Estimated by a model fitted to DFT

* GaP (gallium monophosphide), interstitial Pt diffusion, net charge 0: ML-estimated r²SCAN migration barrier 0.69 eV
* AlAs (aluminium arsenide), vacancy-assisted diffusion of substitutional P on As sites, doubly negative: ML-predicted HSE06 migration barrier 2.59 eV
* tetragonal zirconium(IV) oxide, interstitial Co diffusion, triply positive: surrogate HSE06 migration barrier 2.7 eV
* ordered zinc blende Si₀.₅Ge₀.₅, interstitial Ru diffusion, doubly positive: surrogate r²SCAN migration barrier 1.24 eV
* ZnO (zinc monoxide), vacancy-assisted diffusion of substitutional Re on Zn sites, singly negative: estimated r²SCAN migration barrier 2.11 eV
* ZnSe (zinc monoselenide), interstitial Fe diffusion, singly positive: ML-estimated r²SCAN migration barrier 0.37 eV
* Si (elemental silicon), vacancy-assisted diffusion of substitutional Cr on Si sites, net charge 0: estimated HSE06 migration barrier 1.67 eV
* ordered zinc blende In₀.₅Ga₀.₅As, interstitial Pt diffusion, doubly positive: estimated r²SCAN migration barrier 0.75 eV
* zinc blende ZnS, interstitial Co diffusion, net charge 0: estimated r²SCAN migration barrier 0.45 eV
* ZnTe [F-43m], Be migration by the interstitial mechanism, zinc-blende, charge 0: ML-r²SCAN migration barrier 0.64 eV
* α-quartz silicon(IV) oxide, interstitial S diffusion, singly positive: ML-predicted HSE06 migration barrier 0.85 eV
* rutile titanium(IV) oxide, interstitial Pt diffusion, net charge 0: estimated r²SCAN migration barrier 1.02 eV
* Al2O3 [R-3c], Ni migration by the vacancy mechanism, corundum, on Al's site, paired with a vacancy of Al, charge 0: ML-predicted r²SCAN migration barrier 2.96 eV
* CdTe (cadmium(II) telluride), vacancy-assisted diffusion of substitutional Hf on Cd sites, net charge 0: ML-estimated r²SCAN migration barrier 1.37 eV
* 3C-carborundum, vacancy-assisted diffusion of substitutional Zn on Si sites, net charge -4: ML-estimated HSE06 migration barrier 3.76 eV
* rutile germanium(IV) oxide, interstitial Cr diffusion, doubly positive: ML-predicted HSE06 migration barrier 1.03 eV
* tetragonal strontium titanium trioxide, interstitial Al diffusion, singly positive: surrogate r²SCAN migration barrier 1.16 eV
* garnet Y₃Al₅O₁₂, interstitial C diffusion, net charge +4: ML-estimated r²SCAN migration barrier 1.48 eV
* La2O3 [P-3m1], Ba migration by the vacancy mechanism, hexagonal, on La's site, paired with a vacancy of La, charge -4: ML-estimated r²SCAN migration barrier 2 eV
* bulk 2H-tungsten(IV) selenide, interstitial Hf diffusion, doubly positive: ML-r²SCAN migration barrier 1.74 eV
* ZrSiO4 [I41/amd], S migration by the interstitial mechanism, zircon-type, charge -2: ML-estimated HSE06 migration barrier 0.37 eV
* cuprite red copper oxide, interstitial Ar diffusion, net charge 0: ML-predicted r²SCAN migration barrier 0.35 eV
* Si3N4 [P63/m], Se migration by the vacancy mechanism, β-phase, on N's site, paired with a vacancy of N, charge +2: surrogate r²SCAN migration barrier 5.11 eV
* tetragonal tin(II) oxide, interstitial vanadium diffusion, doubly positive: estimated r²SCAN migration barrier 1.01 eV